ML estimates for possibly hypothetical materials:

Compound & Symmetry & Functional & Hole density of states mass [m_e] \\
\hline
F8 H2 Np1 Tl1 & P-1 & ML-r2SCAN+rVV10 & 11.4 \\
I6 Mn2 Pb1 & C2/m & ML-r2SCAN+rVV10 & 2.58 \\
H11 O1 P5 S12 & R3 & ML-r2SCAN+rVV10 & 7.6 \\
LiCo2TeO6 & R3 & ML-r2SCAN+U & 9.8 \\
Po1 S3 Sb8 Se2 Te6 & Pbcm & ML-r2SCAN+rVV10 & 0.81 \\
Ag2HgBrCl3 & Cm & ML-r2SCAN+rVV10 & 3.41 \\
Li12 Nb1 O15 Sn3 & P2₁/c & ML-r²SCAN & 5.4 \\
Gd7 La1 O12 & I2₁2₁2₁ & ML-r²SCAN & 6.3 \\
Pd4 Sb4 Th1 Zr2 & I-42m & ML-r²SCAN & 2.11 \\
Rb2InPuF6 & Amm2 & ML-r2SCAN+rVV10 & 20.1 \\
C8H14CaO12 & P-1 & ML-r2SCAN+rVV10 & 9.9 \\
Cs1 Rb1 S1 Se2 Sn1 & C2/m & ML-r2SCAN+rVV10 & 3.61 \\